Estimates, from a fitted model

# ML-estimated Debye temperature [K]; ML-estimated thermal conductivity [W/(m K)]; ML-estimated formation enthalpy [eV/at.]; ML-estimated polycrystalline shear modulus [gigapascals]
BPtTi: 400, 13.4, -0.9, 111
SeF4 (selenium tetrafluoride): 180, 1.28, -1.7, 7.0
FKO4SeZn: 320, 1.46, -1.7, 22.8
SrI3Ag: 120, 0.346, -1.3, 8.8
Er0.08I3Lu0.92: 120, 0.85, -1.5, 8.6
Ag0.1Cu0.9: 320, 288, 0.02, 47.0
MnBi3: 120, 6.9, -0.04, 13.3
ScZnNi2Sb2: 310, 17.9, -0.61, 46.9